These calculated values have been blurred a little, so none is exact

approximate HSE06 predicts that the V_Si-V_Si pair in diamond cubic Si has a E(+1/0) − E_VBM of 0.21 eV. approximate HSE06 gives a N_O substitution paired with niobium in place of one hafnium atom in monoclinic HfO2 (remark: the host may rearrange around N_O–Nb_Hf(+4)) a ε(+4/+3) − E_V of 1.34 eV. approximate HSE06 gives the nearest-neighbour configuration of an extra H atom between lattice sites and one N atom in place of a host O atom in zircon-type HfSiO4 (remark: N_O–H_i(-2) is lower with its parts further apart) a 0/-2 level relative to the VBM of 5.46 eV. approximate HSE06 gives the nearest-neighbour configuration of the Ca_Zr substitutional defect and a single Ta atom replacing Zr in monoclinic ZrO2 [P21/c] a location of ε(-1/-2) above the valence band edge of 5.04 eV.